Learned estimates of DFT results for possibly hypothetical materials (not first-principles results).

ZrCu₂ (P6/mmm) by ML-r2SCAN meta-GGA -> imaginary dielectric function ε2 (interband only) at 5 eV 7.12
C10H8PdN6O4S2 (P1) by ML-r2SCAN+rVV10 -> cv at 298 K 0.786 J/(g K)